Formula & Space group & Method & Remark & Minimum lattice thermal conductivity [W/(m K)] \\
\hline
BaSrPd$_{8}$C$_{2}$ & #191 & ML-r²SCAN & probably metallic, and in good metals electrons carry most of the heat & 0.734 \\
CaAgAl & #189 & ML-r²SCAN & probably metallic, and in good metals electrons carry most of the heat & 0.660 \\
Ag$_{2}$LuPo$_{4}$ & #164 & ML-r2SCAN+rVV10 & probably metallic, and in good metals electrons carry most of the heat & 0.255 \\
LaFeCuGe$_{2}$ & #119 & ML-r²SCAN & probably metallic, and in good metals electrons carry most of the heat & 0.85 \\